Estimated by a model fitted to DFT

{"compound": "cubic CsF(100)/rhombohedral KNdS2(10-11)", "method": "ML-r²SCAN+rVV10", "interfacial work of separation [J/m2]": 0.36}
{"compound": "rhombohedral Cs2O(0001)/orthorhombic Si2N2O(100)", "method": "ML-r²SCAN+rVV10", "interfacial work of separation [J/m2]": 1.11}